About these data: all values are estimated by a machine-learned model of the named method and are neither calculated nor measured. Some random noise has been added.

The surrogate r²SCAN value of the relaxed film-substrate work of separation for the Rh (111)-on-Al2O3 (0001) (corundum type) interface carrying 7.7e14 atoms/cm² of chlorine (remark: not checked against measurements) is 0.35 J/m².
Note on the titanium interstitial at the boundary between SiGe (110) and a film of Hf4CuSi4 (remark: an idealized interface): bulk-to-interface segregation energy with surrogate r²SCAN is about -2.2 eV.
Question: For an interstitial hydrogen atom at the interface of Si (001) with an overlayer of Pt5Ga3 (remark: an idealized interface), what is the dopant segregation energy in surrogate r²SCAN? Answer: about -1.22 eV.
We consider the W_Si–W_Si pair in 3C-SiC (No. 216), for which the surrogate HSE complex binding energy (neutral defects, positive means attraction) is 1.0 eV.
For reference, the surrogate r²SCAN dopant segregation energy (best interface site relative to the semiconductor interior, negative if the interface is preferred) for magnesium substituting for Si at the junction of Ta3Au (relaxed from COD 1510309) and Si (110) (remark: an idealized interface) is -3.28 eV.
System: the zinc–sodium complex (Zn_{Ga}–Na_{i}) in GaSb-I; functional: surrogate HSE; binding energy (positive if they attract) (between neutral defects): 0.88 eV.
If surrogate HSE is used for interstitial Cl next to interstitial Cu in rutile SnO2 (P42/mnm), the resulting binding energy (positive if they attract) (between neutral defects) is 1.5 eV.
Within surrogate HSE, the binding energy (positive if they attract) (between neutral defects) for N on Si's site next to Zr on Si's site in diamond cubic Si (Fd-3m) comes to 2.1 eV.
Evaluating the Eb (neutral pair from neutral constituents, positive = bound) for the Sb_Se–Cl_i complex in 2H-tungsten(IV) selenide with surrogate HSE gives 0.6 eV.
Density functional theory with surrogate HSE puts the total binding energy (fully separated minus clustered, neutral charge states throughout) for the SnS3V cluster in germanium at 6.8 eV.
For a system consisting of a fluorine–aluminum defect pair (F_{i}–Al_{Sn}) in rutile stannic oxide, the surrogate HSE binding energy Eb for neutral pair from neutral constituents (isolated defects minus complex) is 0.63 eV.
Surrogate HSE puts the E_bind for neutral defects (positive if bound) for Zr_Ge-Ni_i in germanium (Ge) at 2.35 eV.
This section concerns H on Ge's site next to interstitial Ni in diamond-cubic Ge (Fd-3m), whose E$_b$ for neutral defects (positive means attraction) in surrogate HSE is about 2.8 eV.
The surrogate r²SCAN data give the interfacial segregation energy (energy at the preferred interface site, taking the semiconductor interior as zero) for a single copper interstitial at an interface site in the Sr/Si (001) stack (remark: an idealized interface) as -1.2 eV.
Here the segregation energy (energy change on moving the dopant from inside the semiconductor to its most stable interface site) for an interstitial vanadium atom at the interface that Si (001) forms with Cd (hcp) (remark: an idealized interface) is given by surrogate r²SCAN as -0.87 eV.
If surrogate HSE is used for the In vacancy complexed with F in an interstitial position in ZB InP, the resulting complex binding energy (neutral defects, positive if bound) is 1.3 eV.
